CsYSn4S10 (space group Cm) by ML-r²SCAN and r²SCAN+rVV10 -> high-frequency dielectric constant 5.45
Ir(111)/V-ended V3Si(001) by ML-r²SCAN+rVV10 (remark: this method failed a lab check) -> work of separation (WoS) 5.33 J/m^2
ZnSTe (31.25% Te)/In0.125Al0.6875Ga0.1875As0.875P0.125 interface, (110) orientation, at the in-plane lattice constant of ZnSe by ML-HSE06 with spin–orbit coupling (remark: this method failed a lab check) -> valence band offset E_v(first layer) − E_v(second layer) -0.31 eV
cubic TiN(100) on a cubic InSb(111)A substrate by ML-r²SCAN+rVV10 with HSE06 band edges (remark: this method failed a lab check) -> electron injection barrier -0.05 eV
amorphous Si83Y17 oxynitride with 7% N by an ML model of a learned potential -> mass density (ρ) 2.75 g/cm3
MoSi2 on H-terminated diamond(111) by ML-r²SCAN with HSE06 band edges (remark: this method failed a lab check) -> electron injection barrier 4.83 eV
YNi on InGaAs2(001) by ML-r²SCAN with HSE06 band edges (remark: this method failed a lab check) -> electron injection barrier -0.35 eV
Al0.6875Ga0.3125As0.6875P0.3125/InP on ZnSe(001) by ML-HSE06 with spin–orbit coupling (remark: this method failed a lab check) -> valence band offset E_v(first layer) − E_v(second layer) -0.17 eV
CaY3In2 (space group P6/mmm, No. 191), (10-10)-oriented surface by ML-r2SCAN meta-GGA -> electron work function 3.07 eV
glassy Ni50P18Pt32 by ML-r2SCAN meta-GGA (remark: a learned potential made the glass) -> mass density (ρ) 12.92 g/cm3
Ca(NH3)2Cl2 (space group Cmm2) by ML-HSE06 hybrid DFT -> predicted E_g 6.42 eV
PdRuAs (space group F-43m, No. 216) by ML-r2SCAN meta-GGA -> plasma frequency ω_p 5.96 eV
TiMnSi2 (space group Pbam), Mn and Si on each other's sites, charge: 0 by ML-r2SCAN meta-GGA -> close anti-site pair energy 2.17 eV
interface between HfSi and AlN(000-1) by ML-r2SCAN meta-GGA -> interface energy per unit area 2.31 J/m^2
Li2Sr2ZrS5 (space group C2/m, No. 12), (001)-oriented surface, from the bulk band edges by ML-HSE06 hybrid DFT -> ionization energy 5.15 eV
Na2HfO3 (space group C2/c, No. 15) by ML-r2SCAN meta-GGA (remark: without LO-TO splitting) -> highest Γ-point phonon frequency 668 cm-1
AuPO3 (space group Pmma, No. 51), B_i, in the growth regime where the defect forms most readily by ML-r²SCAN with HSE06 band edges (remark: further charges may be stable) -> formation energy (E_F = E_g/2) 5.74 eV
Cs2Li2Mg10Ti3O15 (space group P-1), Ti migration by the vacancy mechanism, charge: 3, path: the easiest by ML-HSE06 on a learned potential's paths -> migration energy 1.98 eV
Li3Zr2Ta3Cd9Pd (space group P63/mmc, No. 194) by ML-r2SCAN meta-GGA -> predicted E_g 0.00 eV
DyRuSi2 (space group R3m) by ML-r2SCAN meta-GGA -> ΔE_f -0.80 eV/atom
SnP2O3Br8 (space group P-1, No. 2), (12-1)-oriented surface, from the bulk band edges by ML-HSE06 hybrid DFT -> ionization energy 7.44 eV
Zr0.79Lu0.08Ba0.08Si0.05O1.88 glass by ML-r2SCAN meta-GGA (remark: a learned potential made the glass) -> ε(0) 20.6
Zr2Mn3Ga9Au (space group R-3m, No. 166) by ML-r²SCAN+rVV10 -> ΔE_f -0.32 eV/atom
Nb0.29Si0.29Ti0.25Zn0.17O1.975 glass by ML-r²SCAN with HSE06's shift (remark: a learned potential made the glass; this method failed a lab check) -> predicted E_Tauc 4.35 eV